Rough figures, taken from calculations and perturbed at random

monoclinic hafnium dioxide, P_i diffusion, q=+5 by approximate r2SCAN meta-GGA => migration energy in the (1 0 0) plane 1.7 eV